About these data: all values are estimated by a machine-learned model of the named method and are neither calculated nor measured. Some random noise has been added.

For the interfacial work of separation of a layer of In(101) on a substrate of B-ended aluminium diboride-type VB2(0001) with F at a coverage of 0.43 ML sandwiched between them (remark: not checked against measurements), estimated r2SCAN yields about 1.3 J/m².
When the defect formed when the O monovacancy captures C at an interstitial site in ZnO is treated with estimated HSE06, the pair binding energy (energy of the isolated neutral defects minus that of the neutral pair) is about 1.96 eV.
If estimated HSE06 is used for the Na_i defect as a nearest neighbour of an interstitial Na atom in SiGe (remark: all defects neutral), the resulting pairwise binding energy is 0.7 eV.
Estimated HSE06 puts the pairwise binding energy for the 1NN complex of substitutional Ba on the Si site with the Ru_Ge substitutional defect in SiGe, ordered as zinc blende (the real alloy is random) (remark: all defects neutral) at 1.59 eV.
Method: estimated HSE06; property: binding energy (neutral pair relative to its separate neutral parts, positive if bound); structure: an interstitial O atom and Nb at an interstitial site on neighbouring sites in Ge (Fd-3m); value: 0.8 eV.
Within the estimated r2SCAN approximation, the dopant segregation energy (positive if the dopant prefers the semiconductor interior to every interface site) for a single B interstitial placed at the FeB4-on-Si(110) interface (remark: an idealized interface) takes the value about -3.0 eV.
The estimated HSE06 data give the defect-pair binding energy for an empty Zr lattice site and substitutional Ag on the Hf site on neighbouring sites in Hf0.5Zr0.5O2 in hafnia's polar orthorhombic form, with Hf and Zr in alternate (001) planes (remark: all defects neutral) as about -0.5 eV.
In this work, the bulk-to-interface segregation energy for the Sc_i defect located at the SiGe(001)/amorphous Ti0.6Zn0.4O1.6 boundary (remark: an idealized interface; a learned potential made the glass) at the estimated r2SCAN level is about -5.3 eV.
The predicted relaxed work of separation (impurity left on the energetically preferred surface) for the W(110)/rock salt-type CaO(110) boundary decorated with 1.2e15 atoms/cm² of S (remark: this method failed a lab check: a work of adhesion's change between two substrates), using estimated r2SCAN+rVV10, is 0.88 J/m².
Here the bulk-to-interface segregation energy for Ru at an interstitial site sitting between the Al (fcc) film and the Si(111) surface (remark: an idealized interface) is given by estimated r2SCAN as -2.96 eV.
